At the ML-r²SCAN level, Zr8ZnSi9GeRu2 (P2/m) shows a max. atomic-sphere spin moment ms of 0.29 μB.
At the ML-r2SCAN+U level, MnFeHf2O6 (P1) shows a vibrational free energy F_vib at T = 200 K of 49.0 meV per atom.